triclinic CaGa2PdN4 (P-1, No. 2); ML-HSE06 with spin-orbit coupling where it matters, averaged at 300 K, over all directions; ⟨mh*⟩ (HSE06) 1.26 m₀
rhombohedral Ba2ThPoO6 (R-3, No. 148); ML-HSE06; estimated band gap Eg 3.74 eV
tetragonal ordered Ti0.5Zr0.5O2 (I4_1md, No. 109), interstitial Zr (Zr_i), growth conditions giving the lowest defect formation energy; ML-r2SCAN with HSE06 band edges (remark: further charges may be stable); defect formation energy E^f for a mid-gap Fermi level -1.86 eV
monoclinic Sc2Zn3In7Ga3Te18 (Cm, No. 8); ML-HSE06+D3; estimated band gap Eg 0.86 eV
rhombohedral Ag3Sc3HfTe8 (R-3m, No. 166); ML-r2SCAN+rVV10; electron band mass 0.66 m₀
hexagonal carbon (P6_3/mmc, No. 194), single chromium impurity atom; ML-r2SCAN+rVV10; ΔH_sol (elemental solute reference) 5.00 eV
cubic Mg3CdCuC6 (Pm-3m, No. 221); ML-r2SCAN+rVV10; bulk modulus K 122 GPa
olivine-type Ca2GeO4(100) on cubic Cu3TaS4(110); ML-r2SCAN+rVV10 with HSE06 band edges; valence band offset Ev(Ca2GeO4) − Ev(Cu3TaS4) -1.71 eV